A fitted model's guesses for possibly hypothetical materials

Within ML-r2SCAN+rVV10 with HSE06 band edges, Zn (10-10)/ML Bi2Se3 (remark: this method failed a lab check) is found to have an n-type SBH of -0.78 eV.
Vanadium on the zinc site in SrLu2Al2Zn2S9 (space group I4mm, #107) (in the growth that favours it most) was studied in ML-r2SCAN with HSE06 band edges (remark: further charges may be stable), where its formation energy (EF = Eg/2) equals 0.71 eV.
Within ML-r2SCAN+U, Sr6Fe7P9H6O42 (space group Immm, #71) is found to have a modulus of rigidity of 54 GPa.
Within ML-DFT-r2SCAN, glassy (MgO)0.707(Al2O3)0.198(TiO2)0.096 (remark: a learned potential made the glass) is found to have a formation energy per atom (ΔEf) of -2.96 eV/atom.